# Estimates from a network trained on simulations for materials that may not exist

We ran ML-r2SCAN on BaMg2Co4Ga2 [C2/m] and found that its elastic stiffness C33 is 115 GPa.
We ran ML-r2SCAN on LaMg3Ga10 [P6_3/mmc] and found that its elastic stiffness C33 is 102 GPa.
When MgSO4 [Cmcm] is calculated with ML-r2SCAN, the elastic stiffness C33 is 124 GPa.
When ZrNi7Ge2 [I4/mmm] is calculated with ML-r2SCAN, the elastic stiffness C33 is 237 GPa.